Learned estimates of DFT results

[ML-r2SCAN+rVV10] single-layer InSe in contact with Cd (101̄0): unrelaxed work of separation W_sep = 0.34 J/m2
[ML-HSE06] amorphous La62Si34Ti4 oxide (remark: a learned potential made the glass): predicted band gap Eg including band-tail states = 5.30 eV